{"compound": "cubic WMgBa₂O₆", "space_group": "No. 225", "system": "technetium-for-tungsten substitution (TcW), in the growth limit that most favours this defect", "method": "ML-r2SCAN with HSE06 band edges", "remark": "further charges may be stable", "ΔHf (EF = E_VBM + Eg/2) [eV]": -0.05}